Values estimated by a neural network for materials that may not exist (not simulated directly).

crystal  symmetry  system  functional  remark  result
Ca5ZnO6  #12  As-on-O substitution (As_O)  ML-HSE06  further charges may be stable  (−/0) acceptor level above the valence band 2.80 eV
LiAuF4  #141  -  ML-r2SCAN+rVV10  -  estimated band-gap energy 2.54 eV